Predictions of a model fitted to DFT.

Calculations on R-3 MgTiO3(10-14) on Pnnm OsP2(010), fit 2 with ML-r²SCAN+rVV10 with HSE06 band edges yield a hole barrier from the film into the substrate of -2.98 eV.
Calculations on 1L SnO supported on RuO2 (110) with ML-r²SCAN+rVV10 yield an unrelaxed separation energy per unit area of 1.58 J/m^2.
With ML-r2SCAN, we obtain for the (11-26) surface of Sm2Ir3Zn in R-3m a surface energy of 1.69 J/m^2.
Calculations on Ti3Ag2Sn3Pd8S14 in Cm with ML-r2SCAN yield a bulk modulus K of 69 GPa.
Calculations on Cs2 In2 Na2 Ru2 S10 Ti1 in P-1, triclinic with ML-r²SCAN+rVV10 yield a bulk modulus K of 38.5 GPa.
Calculations on Cr (110)/LaScO3 (010) with ML-r²SCAN+rVV10 (remark: this method failed a lab check) yield an ideal work of separation of 1.91 J/m^2.
Calculations on the Zn vacancy (V_Zn) in As2 Ba1 O7 Zn1 in P-1, triclinic with ML-HSE06 (remark: further charges may be stable) yield a (0/−1) CTL above the VBM of 1.42 eV.
With ML-r2SCAN, we obtain for the a-SiO2/a-HfO2 interface with Ga–Gd oxide interlayer (cation ratio 75:25) (remark: a learned potential made the glass; this method failed a lab check; the HfO2 is largely crystalline) a threshold voltage shift of -0.056 V.
Calculations on Ag2 Co1 S6 Ti2 in C2/m, monoclinic with ML-r2SCAN yield a static εr of 32.0.
With ML-r2SCAN, we obtain for a (001) slab of Ag1 Cs2 Se4 Ta1 in Fddd, orthorhombic a VBM depth below vacuum of 4.64 eV.
Calculations on amorphous Ti84La10Nb6 oxide with ML-r²SCAN+rVV10 (remark: a learned potential made the glass) yield an E_form of -3.34 eV per atom.
Calculations on melt-quenched amorphous ZnHfOx (Zn:Hf = 85:15) with ML-r²SCAN+rVV10 (remark: a learned potential made the glass) yield an E_form of -1.98 eV per atom.